Surrogate-model predictions

compound  method  remark  work of separation [J/m²]
WSi₂(001) on an As(0001) substrate  surrogate r²SCAN+rVV10  -  1.09
NiAl(110) on a ZrH₂(112) substrate  surrogate r²SCAN+rVV10  -  2.36
β-W(111) on a Sb₂Te₂Se(0001) substrate  surrogate r²SCAN+rVV10  this method failed a lab check: work of separation  3.08
MgBe₂N₂(0001) on a Sr₃BiN(110) substrate  surrogate r²SCAN+rVV10  -  0.49
Cu(100) on a Li(100) substrate  surrogate r²SCAN+rVV10  -  2.01
Ir₄Si₅(001) on a PbF₄(001) substrate  surrogate r²SCAN+rVV10  this method failed a lab check: work of separation  3.79
Mo₃B₂(201) on a SiSe₂(010) substrate  surrogate r²SCAN+rVV10  this method failed a lab check: work of separation  1.48
RuO₂(100) on a BiGaO₃(001) substrate  surrogate r²SCAN+rVV10  this method failed a lab check: work of separation  1.16
ZrGe₂(010) on a MnIr(110) substrate  surrogate r²SCAN+rVV10  -  4.55
Pt₂Si(112) on a PrOCl(001) substrate  surrogate r²SCAN+rVV10  this method failed a lab check: work of separation  0.45
tetragonal YSi₂(001) on an ErSb(100) substrate  surrogate r²SCAN+rVV10  -  1.11
ScPt(110) on a Zr₃Te(110) substrate  surrogate r²SCAN+rVV10  -  3.01
CoSn₂(110) on an Os(101̄1) substrate  surrogate r²SCAN+rVV10  -  3.87
PdCu₃(100) on an As₂Te₃(001) substrate  surrogate r²SCAN+rVV10  this method failed a lab check: work of separation  1.66
CuAl₂(110) on a V(100) substrate  surrogate r²SCAN+rVV10  -  3.93
PdTe₂(0001) on an Y₃Ge₄(001) substrate  surrogate r²SCAN+rVV10  -  1.39
PdCoO₂(0001) on a Sb(011̄5) substrate  surrogate r²SCAN+rVV10  -  2.96
Nb₃Pt(111) on a NbAu₂(101̄0) substrate  surrogate r²SCAN+rVV10  -  4.9
CdGeAs₂(110) on a SrMg₂N₂(101̄1) substrate  surrogate r²SCAN+rVV10  -  0.7
NiAl(110) in contact with ZrSiO₄(101)  surrogate r²SCAN+rVV10  this method failed a lab check: a work of adhesion's change between two substrates  1.14
Ni(111) in contact with MoB₂(101̄4)  surrogate r²SCAN+rVV10  this method has passed no lab check, and failed one on pairs that react  3.92
hexagonal Co(101̄1) on a NbB₂(101̄1) substrate  surrogate r²SCAN+rVV10  -  3.79
Fm-3m Pt(100) on I-42d AgAlS2(110)  surrogate r²SCAN+rVV10  this method failed a lab check: work of separation  2.1
TiAl₃(001) on a GdScO₃(100) substrate  surrogate r²SCAN+rVV10  this method failed a lab check: work of separation  1.84
Pnnm Zr2Se(100) on Pm-3m LuMg(110)  surrogate r²SCAN+rVV10  -  1.93
FeRh(100) on a NdSb(100) substrate  surrogate r²SCAN+rVV10  -  2.31
CoAl(110) in contact with MoSi₂(001)  surrogate r²SCAN+rVV10  this method has passed no lab check, and failed one on pairs that react  3.83
TaSe₃(001) on a Mo₃Ge(110) substrate  surrogate r²SCAN+rVV10  -  2.54
R-3m HgIn(11-20) on P63/mmc Dy(0001)  surrogate r²SCAN+rVV10  -  2.25
NbSi₂(0001) on a cubic CuI(111)A substrate  surrogate r²SCAN+rVV10  this method failed a lab check: work of separation  1.21
Zr₅Al₃C(0001) on a ZnTe(111)B substrate  surrogate r²SCAN+rVV10  this method failed a lab check: work of separation  1.57
P4/mmm MnPt(110) on P63/mmc Mg(0001)  surrogate r²SCAN+rVV10  -  2.8